# A fitted model's guesses

With ML-r2SCAN+rVV10, we obtain for Ba2MgUS6 (P21/c) an estimated band gap of 1.12 eV. With ML-r2SCAN+rVV10, we obtain for triclinic C26H26N2O3S (P1) an estimated band gap of 3.06 eV. With ML-r²SCAN, we obtain for rhombohedral Se4Si (R-3c) an estimated band gap of 0.62 eV. Calculations on LaY2Se4 (Cmcm) with ML-r2SCAN+rVV10 yield an estimated band gap of 0.00 eV. With ML-r2SCAN+rVV10, we obtain for cubic Zn15Cd5Te4S16 (P213) an estimated band gap of 1.70 eV. With ML-r²SCAN, we obtain for FrSm(SO4)2 (P-3) (remark: 4f levels left out) an estimated band gap of 6.23 eV. With ML-r²SCAN, we obtain for rhombohedral Sr2ZrPa2As2N4 (R-3m) an estimated band gap of 0.48 eV. Calculations on hexagonal Sc6MnSb2 (P-62m) with ML-r²SCAN yield an estimated band gap of 0.00 eV. With ML-r²SCAN, we obtain for orthorhombic La2Pt8Ru (Amm2) an estimated band gap of 0.00 eV. Calculations on rhombohedral ScIn2AlO6 (R3) with ML-r²SCAN yield an estimated band gap of 3.39 eV. With ML-r²SCAN, we obtain for tetragonal Ni7GeP2 (I4/mmm) an estimated band gap of 0.00 eV. With ML-r2SCAN+U, we obtain for orthorhombic CuSrO2 (Pmna) an estimated band gap of 1.55 eV.